Machine-learning estimates, not calculations

Task: estimate the ML-r2SCAN result for migration of the P_O–V_O pair in HfO2 (Pca21, no. 29) (polar orthorhombic, +1 charge state).
Answer: migration barrier 1.65 eV

Q: What does ML-HSE06 give for C on O's site next to a vacancy of Ga in β-Ga2O3 (C2/m) (remark: shallow levels aren't counted)?
A: The (+4/+3) charge transition level above the VBM is 1.6 eV.

Task: estimate the ML-estimated HSE06 result for the (F_O + P_Al) complex in sapphire (Al2O3) (remark: shallow levels aren't counted).
Answer: (-1/-3) charge transition level above the VBM 6.76 eV

Q: What does ML-HSE06 give for the (Pt_Si + Mn_i) complex in c-Si?
A: The pairing energy for Pt_Si^{×} + Mn_i^{••} -> (Pt_Si–Mn_i)^{••} (energy released on pairing) is 0.9 eV.

Task: estimate the estimated HSE06 result for the (C_O + Li_i) complex in α-quartz SiO2 (P3221, no. 154) (remark: shallow levels aren't counted).
Answer: (+3/+2) charge transition level above the VBM 1.06 eV

Q: What does ML-predicted HSE06 give for Mo migration by the interstitial mechanism in ZrO2 (P42/nmc) (tetragonal, charge +6)?
A: The migration barrier is 3.17 eV.

Task: estimate the estimated HSE06 result for migration of the As_Zn–V_Zn pair in ZnTe (F-43m, no. 216) (zinc-blende, -2 charge state).
Answer: migration barrier 1.74 eV

Task: estimate the ML-estimated HSE06 result for the (B_Ge + Cr_i) complex in diamond-cubic Ge (Fd-3m, no. 227).
Answer: pairing energy for B_Ge′ + Cr_i^{•} -> (B_Ge–Cr_i)^{×} (energy released on pairing) 0.44 eV

Q: What does ML-predicted r2SCAN give for Ti interstitial migration in GaN (P63mc, no. 186) (wurtzite, +1 charge state)?
A: The migration barrier is 1.57 eV.

Task: estimate the surrogate HSE06 result for C on Al's site next to interstitial Cu in zinc-blende AlAs (F-43m) (remark: shallow levels aren't counted).
Answer: (+2/0) charge transition level below the CBM 1.13 eV

Q: What does ML-estimated r2SCAN give for I interstitial migration in La2O3 (P-3m1, no. 164) (hexagonal, -1 charge state)?
A: The migration barrier is 0.98 eV.

Task: estimate the ML-predicted r2SCAN result for migration of the Na_C–V_C pair in TaC (Fm-3m, no. 225) (rock-salt).
Answer: migration barrier 3.92 eV

Task: estimate the surrogate HSE06 result for the (Ca_Ga + Mg_Ga) complex in cubic GaAs (remark: shallow levels aren't counted).
Answer: (0/-1) charge transition level above the VBM 0.07 eV

Task: estimate the ML-predicted HSE06 result for the (N_O + Cu_i) complex in cubic Y2O3 (remark: shallow levels aren't counted).
Answer: (+6/+5) charge transition level above the VBM 0.7 eV

Task: estimate the ML-estimated r2SCAN result for Mn migration by the interstitial mechanism in HfZrO4 (Pc) (ordered ferroelectric, charge 0).
Answer: migration barrier 1.97 eV

Q: What does ML-estimated HSE06 give for Be on Ce's site next to Re on Ce's site in ceria (CeO2) (Fm-3m)?
A: The pairing energy for Fermi energy at mid-gap (energy released on pairing) is 1.39 eV.